| crystal | symmetry | method | remark | result |
|---|---|---|---|---|
| Nb$_{4}$Pd$_{3}$S$_{6}$O$_{31}$ | P2$_{1}$/c | ML-r2SCAN+rVV10 | - | mean lattice thermal conductivity with one isotope of each element at 300 K by the Boltzmann equation in r2SCAN 1.3 W/(m K) |
| SrSe$_{10}$O$_{2}$ | P4/mcc | ML-r2SCAN+rVV10 | - | hole mass 1.6 m_e |
| Cs$_{2}$(OH)I | Pnma | ML-DFT-r2SCAN | - | hole mass 8 m_e |
| K$_{5}$SrAl$_{3}$Si$_{2}$O$_{12}$ | P$\bar{1}$ | ML-DFT-r2SCAN | - | energy of formation -2.9 eV/atom |
| cubic MgSe$_{2}$(100) on top of cubic SrTiO$_{3}$(100), fit 2 | - | ML-r2SCAN+rVV10 with HSE06 band edges | - | valence offset (film less substrate) 2.1 eV |
| orthorhombic RuP$_{2}$(010) on top of rhombohedral YOF(0001) | - | ML-r2SCAN+rVV10 with HSE06 band edges | - | valence offset (film less substrate) 1.8 eV |
| melt-quenched amorphous B$_{0.45}$Al$_{0.28}$Mg$_{0.27}$O$_{x}$ | - | ML-DFT-r2SCAN | a learned potential made the glass | static dielectric constant 6.5 |
| AlSF | I-4m2 | ML-DFT-r2SCAN | - | shear modulus 46 GPa |